Task: estimate the ML-r2SCAN with HSE06 band edges result for O vacancy in Ba2Sc2ZnO6 (space group I4/mmm) (in the growth that favours it most) (remark: further charges may be stable).
Answer: ΔE_f(q = +2) with the Fermi energy at the VBM -4.0 eV

Q: What does ML-r2SCAN+rVV10 with HSE06 band edges give for a Te interstitial in Zn3BeTe4 (space group #215) (at the chemical potential limit most favorable to the defect) (remark: further charges may be stable)?
A: The ΔE_f(q = +2) with the Fermi energy at the VBM is 2.5 eV.

Task: estimate the ML-r2SCAN with HSE06 band edges result for an O interstitial in Na2Mg2(SO4)3 (space group #60) (at the chemical potential limit most favorable to the defect) (remark: further charges may be stable).
Answer: ΔE_f(q = +2) with the Fermi energy at the VBM 2.1 eV

Q: What does ML-r2SCAN+rVV10 with HSE06 band edges give for a P-on-Fe antisite in In7FeP8 (space group #216) (at the chemical potential limit most favorable to the defect) (remark: further charges may be stable)?
A: The ΔE_f(q = +2) with the Fermi energy at the VBM is 0.4 eV.

Task: estimate the ML-r2SCAN with HSE06 band edges result for a vacancy on the Ca sublattice in Ba3Ca2P2N6 (space group #15) (at the chemical potential limit most favorable to the defect) (remark: further charges may be stable).
Answer: ΔE_f(q = +2) with the Fermi energy at the VBM 3.2 eV

Task: estimate the ML-r2SCAN+rVV10 with HSE06 band edges result for an O interstitial in CaCdO2 (space group #115) (at the chemical potential limit most favorable to the defect) (remark: further charges may be stable).
Answer: ΔE_f(q = +2) with the Fermi energy at the VBM 1.4 eV

Q: What does ML-r2SCAN with HSE06 band edges give for interstitial O in PbSn3O8 (space group P-1) (in the growth that favours it most) (remark: further charges may be stable)?
A: The ΔE_f(q = +2) with the Fermi energy at the VBM is 1.8 eV.

Task: estimate the ML-r2SCAN with HSE06 band edges result for a vacancy on the Hg sublattice in Ag4HgSi2Se7 (space group #9) (at the chemical potential limit most favorable to the defect) (remark: further charges may be stable).
Answer: ΔE_f(q = +2) with the Fermi energy at the VBM 1.3 eV

Q: What does ML-r2SCAN with HSE06 band edges give for Te substituting for O in Ba2Sb2O7 (space group #74) (at the chemical potential limit most favorable to the defect) (remark: further charges may be stable)?
A: The ΔE_f(q = +2) with the Fermi energy at the VBM is 0.0 eV.

Q: What does ML-r2SCAN with HSE06 band edges give for an O interstitial in SrMoO3(SeO3) (space group #3) (at the chemical potential limit most favorable to the defect) (remark: further charges may be stable)?
A: The ΔE_f(q = +2) with the Fermi energy at the VBM is 0.3 eV.

Task: estimate the ML-r2SCAN with HSE06 band edges result for Pt substituting for Sc in scandium oxide (space group #206) (at the chemical potential limit most favorable to the defect) (remark: further charges may be stable).
Answer: ΔE_f(q = +2) with the Fermi energy at the VBM -1.7 eV

Task: estimate the ML-r2SCAN with HSE06 band edges result for a S interstitial in ordered Hg0.5Zn0.5S (space group #115) (at the chemical potential limit most favorable to the defect) (remark: further charges may be stable).
Answer: ΔE_f(q = +2) with the Fermi energy at the VBM 0.8 eV

Q: What does ML-r2SCAN with HSE06 band edges give for a vacancy on the O sublattice in lanthanum tantalate (space group #13) (at the chemical potential limit most favorable to the defect) (remark: further charges may be stable)?
A: The ΔE_f(q = +2) with the Fermi energy at the VBM is -6.1 eV.

Q: What does ML-r2SCAN with HSE06 band edges give for Ti on Ca's site in Ca2TiO4 (space group P4122) (in the growth that favours it most) (remark: further charges may be stable)?
A: The ΔE_f(q = +2) with the Fermi energy at the VBM is -7.3 eV.

Q: What does ML-r2SCAN with HSE06 band edges give for a vacancy on the O sublattice in Nd2HfO5 (space group #63) (at the chemical potential limit most favorable to the defect) (remark: further charges may be stable)?
A: The ΔE_f(q = +2) with the Fermi energy at the VBM is -6.4 eV.

Task: estimate the ML-r2SCAN with HSE06 band edges result for N substituting for S in Zn2OS (space group #122) (at the chemical potential limit most favorable to the defect) (remark: further charges may be stable).
Answer: ΔE_f(q = +2) with the Fermi energy at the VBM 1.4 eV